Values estimated by a neural network:

When Se solute in Cu at 700 K is calculated with ML-r2SCAN, the grain boundary segregation free energy is -0.80 eV. When Zr2AlB2 [#65] is calculated with ML-r2SCAN, from the Fermi surface, the mean intraband plasma frequency is 3.90 eV. When monolayer Bi2Te3 on As(0001) is calculated with ML-r2SCAN+rVV10, the work of separation without relaxation is 0.28 J/m2. When I4/mmm In(110) on I-42d CuBSe2(110) is calculated with ML-r2SCAN+rVV10 with HSE06 band edges (remark: this method failed a lab check), the Schottky barrier Φ_n is 1.45 eV. When half-Heusler LiAlSi(110) deposited on cubic CeO2(111) is calculated with ML-r2SCAN+rVV10 with HSE06 band edges, the hole barrier from LiAlSi into CeO2 is 2.64 eV. We ran ML-r2SCAN with HSE06 band edges on PdGa on BeTe(001) (remark: this method failed a lab check) and found that its Schottky barrier Φ_n is 1.84 eV. We ran ML-r2SCAN and r2SCAN+rVV10 on W2SeS3 [#187] and found that its ion-clamped dielectric constant is 10.9. We ran ML-r2SCAN on amorphous W57B32Mo11 (remark: a learned potential made the glass) and found that its formation energy relative to the pure elements is 0.09 eV per atom. When Ca5Ti2Po2Te2O19 [#149] is calculated with ML-r2SCAN, the static dielectric constant is 20.8. When As2Be3 [#12] (temperature: 300) is calculated with ML-r2SCAN+rVV10, the average lattice thermal conductivity κ_L at 300 K without isotope scattering (Boltzmann transport equation, r2SCAN) is 8.3 W m-1 K-1. When amorphous hafnium-tin-tellurium (58 at.% Hf, 3 at.% Sn and 39 at.% Te) is calculated with ML-r2SCAN with HSE06's shift (remark: a learned potential made the glass; this method failed a lab check), the estimated Tauc optical gap is 2.17 eV. We ran ML-r2SCAN+rVV10 on a neutral bromine vacancy defect (v(Br)) in Tl3GdBr6 [#8] (Br-rich conditions) and found that its E_form is 3.16 eV. When Ba migration by the vacancy mechanism in BaCa3Ti4O12 [P4/mmm] (charge: 2, path: the easiest) is calculated with ML-HSE06 on a learned potential's paths, the activation energy for migration is 4.44 eV. When Cr26Ni3Cu [P4mm] is calculated with ML-r2SCAN, the estimated bandgap is 0.00 eV. When SrCr3Si [#166] is calculated with ML-r2SCAN, the ħω_p is 2.21 eV. When Hf4TaC4N [#87] is calculated with ML-r2SCAN, the ħω_p is 5.50 eV.